Estimates for ideal, clean interfaces

P63/mmc Ru(10-11) on Pm-3m LuPd(111) was studied in ML-predicted r2SCAN+rVV10, where its work of separation equals 3.7 J/m².

Pnma IrGe(001) on P-4m2 Si3Ge(210) [diamond structure (310)] was studied in ML-predicted r2SCAN+rVV10 (remark: this method failed a lab check: work of separation), where its work of separation equals 2.6 J/m².

Within ML-predicted r2SCAN+rVV10, P-3m1 Sb2Te(0001) on P21/m Ir4Si5(10-1) is found to have a work of separation of 1.1 J/m².

I4/mcm TiSb2(110) on Pm-3m Ni3Si(110) was studied in ML-predicted r2SCAN+rVV10, where its work of separation equals 3.4 J/m².

F-43m BeTe(111)B on Fd-3m Si(111) was studied in ML-predicted r2SCAN+rVV10, where its work of separation equals 0.9 J/m².

Within ML-predicted r2SCAN+rVV10, a film of Re(0001) on SrMoO4(112) (remark: this method failed a lab check: a work of adhesion's change between two substrates) is found to have a work of separation of 0.8 J/m².

Within ML-predicted r2SCAN+rVV10, I4/mcm Ir3Si(001) on Ibam Ti6Ge5(010) is found to have a work of separation of 4.7 J/m².

Fd-3m YNi2(111) on Pm-3m SrMg(111) was studied in ML-predicted r2SCAN+rVV10, where its work of separation equals 2.3 J/m².